Estimates, from a fitted model

Columns: ML-estimated band-gap energy [eV]; ML-estimated volume per atom [Å³]; ML-estimated Debye temperature [kelvins]; ML-estimated enthalpy of formation from the elements [eV per atom]
Ag₂Ga₂SiSe₆ 2.3 24 210 -0.56
rubidium phosphide 0.9 41 140 -0.34
SmLaSe₃ 1.5 27 230 -2.19
NaAlS2 4.3 22 320 -1.47
Ba₂SrGa₂Sb₄ 0.40 33 200 -0.84
SrEr₂Se₄ 2.3 27 230 -2.18
Ta₄Se₁₂I 0.71 25 180 -0.68
Sr₃ZnN₂O 1.7 18.6 350 -1.36
SrHo2Se4 2.3 27 230 -2.19
YbAg(WO₄)₂ 3.6 12.6 320 -2.41
Tl2SiO3 3.2 18.4 200 -1.92
KRu(SeO₄)₂ 2.2 14.9 280 -1.12
CdLi4(ClO)2 4.5 13.9 390 -1.95
NaAl(WO₄)₂ 4.2 12.0 390 -2.50
KZnH3 5.0 15.2 310 -0.24
Sn₀.₇₇Sb₀.₂₃O₂ (space group P4₂/mnm) 3.7 11.8 530 -1.91
CsSb(TeO₄)₂ 2.8 15.5 300 -1.44
CsCd₄Ga₄.₉₅Al₀.₀₅S₁₂ 3.1 24 240 -0.94
In3NiAlS7 1.6 21 280 -0.82
CrFe₃O₆ 1.8 10.2 590 -1.88
Rb₂OsPd₂I₆Br₄ 1.2 36 100 -0.69
ZnSb2 0.62 30 230 -0.12
LaCd₀.₀₂Zn₂.₉₈P₃ 0.39 20 340 -0.74
Ba3P3.95Ge0.05 0.9 30 240 -1.12